Surrogate-model predictions

Compound; Functional; Remark; Work per unit area to separate the interface into two free surfaces [J/m^2]
NaCl-type InTe(111)/CrB-type NiB(110) interface; ML-predicted r²SCAN+rVV10; -; 1.68
fcc Cu(100)/orthorhombic ScGe(111) interface; ML-predicted r²SCAN+rVV10; -; 2.36
tetragonal Ba2SnO4(001)/cubic BaSe(100) interface; ML-predicted r²SCAN+rVV10; -; 0.41
trigonal SiTe2(0001)/hexagonal Mg(10-10) interface; ML-predicted r²SCAN+rVV10; -; 1.16
P-3m1 Ag2F(10-10) on Pnma SrCO3(001); ML-predicted r²SCAN+rVV10; this method failed a lab check: work of separation; 0.97
anti-ThCr2Si2-type Gd2BiO2(001)/hexagonal Hf5Si3(10-10) interface; ML-predicted r²SCAN+rVV10; -; 2.84
tetragonal SrNb4O6(001)/tetragonal Zr3Te(100) interface; ML-predicted r²SCAN+rVV10; -; 1.93
fcc Cu(111)/C15 PrPt2(100) interface; ML-predicted r²SCAN+rVV10; -; 2.86
cubic TaN(100)/tetragonal PaAs2(001) interface; ML-predicted r²SCAN+rVV10; -; 1.63
Fm-3m K2O(110) on P63/mmc LiO(11-20); ML-predicted r²SCAN+rVV10; -; 1.43
cubic Ba3SnO(110)/cubic Mg2Ge(110) interface; ML-predicted r²SCAN+rVV10; this method failed a lab check: work of separation; 0.84
L12 NbRh3(100)/tetragonal PbTiO3(210) interface; ML-predicted r²SCAN+rVV10; this method failed a lab check: work of separation; 2.47
rhombohedral BaGeF6(10-10)/tetragonal AgYTe2(001) interface; ML-predicted r²SCAN+rVV10; -; 0.62
trigonal NiTe2(0001)/tetragonal Sr3Ti2O7(001) interface; ML-predicted r²SCAN+rVV10; this method failed a lab check: work of separation; 0.38
tetragonal TaO2(100)/cubic Co3O4(111) interface; ML-predicted r²SCAN+rVV10; this method failed a lab check: work of separation; 1.16
hexagonal CuS(0001)/orthorhombic SrSn(010) interface; ML-predicted r²SCAN+rVV10; -; 1.59